* non-crystalline 42.4Al2O3-40ZrO2-13.6Ta2O5-4La2O3 (mol%): ML-r²SCAN+rVV10 (remark: a learned potential made the glass) ΔEf -3.3 eV atom⁻¹
* SrSiP2 (I-42d, no. 122), vacant phosphorus site (VP): ML-DD-RSH-CAM (remark: further charges may be stable) E(+/0) - E_VBM 1.1 eV